According to ML-r²SCAN+rVV10, NbS3(10-1) (space group P21/m) has a specific surface energy of 0.27 J/m2.
According to ML-r²SCAN with HSE06's shift, amorphous Si0.67Ge0.33O0.8N0.8 (remark: a learned potential made the glass; this method failed a lab check) has an estimated Eg (Tauc) of 4.23 eV.
At the ML-HSE06 with spin–orbit coupling level, the junction between zinc oxide and Al0.75In0.25N on GaN(0001) (remark: this method failed a lab check) shows a ΔEc (second layer relative to the first layer) of 0.46 eV.
At the ML-HSE level, Ca6Sb2PCl3 (space group C2/m) shows an estimated band gap of 1.65 eV.